Estimates, from a fitted model

# ML-estimated melting point T_m [K]; ML-estimated volume per atom [Å³ per atom]; ML-estimated polycrystalline bulk modulus [GPa]; ML-estimated highest zone-centre phonon frequency [cm⁻¹]
O6PdS2 = 610 14.15 18.2 1202
FeRu3 (#194) = 2077 13.24 275 260
BaIr0.96Pd0.04P = 1836 22.7 101 409
copper(II) iodide (CuI2) = 649 32.1 17.6 184
H4N7RbSi4 = 1156 11.44 68 2520
GeMg3 (#225) = 1024 20.5 49.7 277
AlAgCl4 = 470 27.0 13.3 484
Ga2Tb3 (#136) = 1455 25.8 60 183
Cd0.22Sr0.78F2 = 1531 15.24 75 363
B2HfTi3 = 2105 13.67 159 623
Br3CdK = 703 30.3 20.2 192
Al4TlB5O14 = 1322 10.08 119 1440
Ga3Sr5 = 997 36.1 25.5 153
IrMnSi = 1695 14.01 169 427
Pt3Pb4 = 1010 22.6 94 149
Ga2Ta = 1503 17.03 130 273
K4AlF7 = 1150 16.15 38.1 544
K4Pb9 = 717 35.0 21.3 124
K3LaCl6 = 939 32.2 17.4 247
Pd7S4 = 1251 15.72 132 379
CdF3Na (#221) = 1133 14.16 58 454
KCaAs = 1387 32.0 28.7 220
Ti2Cl2O3 = 1094 17.98 34.6 871
InSc = 1607 22.7 67 201